formula, functional, remark, rigid work of separation [J/m²]
amorphous HfO2 covered by crystalline MoPd, ML-r2SCAN, a learned potential made the glass, 2.23
amorphous HfO2 covered by crystalline MoVN2, ML-r2SCAN, a learned potential made the glass, 1.96
Os3Sr on amorphous SiO2, ML-r2SCAN, a learned potential made the glass, 1.78
Cr3Mn on amorphous HfO2, ML-r2SCAN, a learned potential made the glass, 3.08
amorphous HfSiO4 covered by crystalline Nb3Ir, ML-r2SCAN, a learned potential made the glass, 2.30
Zr3Mo on amorphous ZrO2, ML-r2SCAN, a learned potential made the glass, 3.97
"amorphous ZrO2 covered by Cr3Ca, with 4.5 interfacial O atoms per nm²", ML-r2SCAN, a learned potential made the glass, 3.26
crystalline Nb3Ru on amorphous ZrO2, ML-r2SCAN, a learned potential made the glass, 3.33
crystalline Ti3HfN4 on amorphous HfO2, ML-r2SCAN, a learned potential made the glass, 2.01
amorphous ZrO2 covered by crystalline Ru3Ni, ML-r2SCAN, a learned potential made the glass, 1.63
Nb3Al on amorphous SiO2, ML-r2SCAN, a learned potential made the glass, 1.45
amorphous Al2O3 covered by GaBe, ML-r2SCAN, a learned potential made the glass, 1.60
amorphous ZrO2 covered by largely disordered Al3Ni, ML-r2SCAN, a learned potential made the glass, 2.20
amorphous Al2O3 covered by largely disordered La3Ni, ML-r2SCAN, a learned potential made the glass, 3.69
amorphous SiO2 covered by FeV, ML-r2SCAN, a learned potential made the glass, 1.98
amorphous ZrO2 covered by HfPb, ML-r2SCAN, a learned potential made the glass, 1.78